# Properties predicted by machine learning for materials that may not exist

Crystal, Space group, Case, Functional, Remark, Result
GaAs0.5Sb0.5/In0.6875Al0.3125As on In0.35Ga0.65As(001), -, -, ML-HSE06 + spin-orbit coupling, this method failed a lab check, conduction band step from GaAs0.5Sb0.5 to In0.6875Al0.3125As -0.27 eV
a-Si22.4B6.9Al6.9O60.7N3.2, -, -, ML-DFT (r2SCAN), a learned potential made the glass, static dielectric constant 4.34
ZnBeSe2(001), "Pmc21, No. 26", from the bulk band edges, ML-DFT (r2SCAN), -, VBM depth below vacuum 5.87 eV
amorphous SiO2–HfO2 dielectric stack incorporating a layer of B–Eu–O with cation fractions of 75% B and 25% Eu, -, -, ML-DFT (r2SCAN), a learned potential made the glass; this method failed a lab check; the HfO2 is largely crystalline, threshold voltage shift ΔVth -0.270 V